A machine-learned model estimated all of the following values to approximate the stated functional; they are not calculations or measurements. Some random noise has been added.

Within ML-r2SCAN+rVV10, the relaxed adhesion energy (work per area to split the interface, minimized over which surface keeps the impurity) for Rh(111) on Al2O3(0001) (corundum structure) with 2.6e14 atoms/cm² of H trapped beneath the film (remark: this method failed a lab check: a work of adhesion's change between two substrates) comes to 1.3 J/m2.
The ML-r2SCAN number for the interfacial work of separation (both surfaces relaxed, impurity retained by the one that binds it more strongly) of the Ru(0001)-on-β-silicon nitride-type Si3N4(10-10) interface carrying H at an areal density of 5.7 nm^-2 (remark: not checked against measurements) is 1.28 J/m².
The relaxed separation work for Au(001) on rhenium diboride-type ReB2(10-10) with N at 6.2 atoms per nm² between them (remark: not checked against measurements), according to ML-r2SCAN, is 1.15 J/m2.
At the ML-r2SCAN+rVV10 level, the work of separation (relaxed, with the impurity staying on whichever surface gives the lower energy) for CuAu(101) on Ru-ended caesium chloride-type RuSi(111) with 3.9e14 atoms/cm² of Si where the two meet (remark: this method has passed no lab check, and failed one on pairs that react) is 2.6 J/m2.
With exchange and correlation described by ML-r2SCAN+rVV10, the relaxed separation work (lower of the values for leaving the impurity on the film or on the substrate) for the Ti(0001)/rock salt-type HfC(001) junction incorporating 2.8 atoms of H per square nanometre (remark: this method has passed no lab check, and failed one on pairs that react) is about 3.2 J/m2.
